Estimates from a network trained on simulations for known or invented materials.

We ran ML-r2SCAN on amorphous Mg42Si32Al26 oxide (remark: a learned potential made the glass) and found that its energy of formation is -2.98 eV atom⁻¹. When melt-quenched amorphous tantalum titanium oxide (Ti/(Ta+Ti) = 0.47) is calculated with ML-r2SCAN (remark: a learned potential made the glass), the energy of formation is -2.75 eV atom⁻¹. When melt-quenched amorphous Te-As (49 at.% As, balance Te) is calculated with ML-r²SCAN+D3 (remark: a learned potential made the glass), the energy of formation is 0.12 eV atom⁻¹. We ran ML-r²SCAN+D3 on melt-quenched amorphous Se-Sb-S-Ge (17 at.% Sb, 13 at.% S and 5 at.% Ge, balance Se) (remark: a learned potential made the glass) and found that its energy of formation is -0.05 eV atom⁻¹. When amorphous Al43Si38Ta15Ti4 oxide is calculated with ML-r2SCAN (remark: a learned potential made the glass), the energy of formation is -3.00 eV atom⁻¹. We ran ML-r2SCAN on amorphous Si70Al27Ti3 oxynitride with 9% N (remark: a learned potential made the glass) and found that its energy of formation is -2.76 eV atom⁻¹. We ran ML-r2SCAN on melt-quenched amorphous SiSrTiON (22 at.% Si, 18.2 at.% Sr, 2.1 at.% Ti, 40.4 at.% O and 17.3 at.% N) (remark: a learned potential made the glass) and found that its energy of formation is -2.55 eV atom⁻¹. When amorphous Ta47Si27Ti26 oxide is calculated with ML-r2SCAN (remark: a learned potential made the glass), the energy of formation is -2.90 eV atom⁻¹.